Task: estimate the ML-r2SCAN result for Cu6TcSiSe8 (P63mc) (remark: without LO-TO splitting).
Answer: highest zone-center phonon frequency 414 cm⁻¹